Machine-learning estimates, not calculations

- Ir (space group Fm-3m), Li hopping via vacancies, fcc, on Ir's site, paired with a vacancy of Ir: surrogate r2SCAN rate-limiting migration barrier 2.04 eV
- ZrO2, Sb atom at an interstitial site, q = -1, tetragonal: surrogate r2SCAN activation energy for migration 0.98 eV
- monoclinic HfO2, Br(i) with charge +3: ML-predicted r2SCAN energy barrier for diffusion (excluding formation) 2.39 eV
- Ge (space group Fd-3m), vacancy-mediated Mo diffusion, diamond-cubic, on Ge's site, paired with a vacancy of Ge, charge -1: ML-predicted r2SCAN migration barrier 1.23 eV
- AlAs (space group F-43m), Mo migration by the interstitial mechanism, zinc-blende, charge +1: estimated r2SCAN long-range migration barrier 1.23 eV
- zinc-blende boron arsenide (space group F-43m), vanadium interstitial migration, +1 charge state: ML-predicted HSE06 migration barrier 2.4 eV
- Co, N on interstitial sites, hcp: estimated r2SCAN migration barrier 1.23 eV
- zinc-blende GaSb, Si_Ga bound to a nearest-neighbour Ga vacancy in the 0 charge state: ML-r2SCAN migration barrier 1.65 eV
- C (space group Fd-3m), mobile interstitial Ag in charge state +1, diamond-cubic: estimated HSE06 rate-limiting migration barrier 2.42 eV
- Al2O3 (space group R-3c), As migration by the interstitial mechanism, corundum, charge +1: surrogate r2SCAN migration barrier 2.15 eV
- Cu2O, Ar_i carrying total charge 0, cuprite: ML-predicted HSE06 energy barrier for diffusion (excluding formation) 0.29 eV
- bixbyite Sc2O3, mobile interstitial As, q = +1: ML-r2SCAN migration barrier 1.45 eV
- YOF (space group R-3m), migration of interstitial As, rhombohedral, charge +1: ML-predicted r2SCAN long-range migration barrier 1.49 eV
- YF3 (space group Pnma), migration of interstitial Ga, orthorhombic, charge +1: surrogate r2SCAN kinetic barrier to long-range diffusion 1.05 eV
- HfZrO4 (space group Pc), Mn in interstitial configuration, q = 0, ordered ferroelectric: ML-estimated r2SCAN migration barrier 1.86 eV
- SiC (space group P63mc), 0 state of P interstitial, 4H: ML-estimated r2SCAN migration barrier 1.49 eV
- SnO2, C(Sn) diffusing via V(Sn) in charge state -4, rutile: surrogate HSE06 migration barrier 2.76 eV
- InGaAs2, Si interstitial in charge state +4, ordered zinc-blende: surrogate HSE06 migration barrier 1.48 eV
- AlN (space group P63mc), vacancy-mediated K_Al (V_Al partner) in the -5 charge state, wurtzite: surrogate r2SCAN long-range migration barrier 2.76 eV
- GaAs, Re_i^+2, zinc-blende: surrogate r2SCAN rate-limiting migration barrier 1.21 eV
- SiO2 (space group P3221), interstitial zinc diffusion, α-quartz, charge +1: ML-estimated HSE06 energy barrier for diffusion (excluding formation) 0.1 eV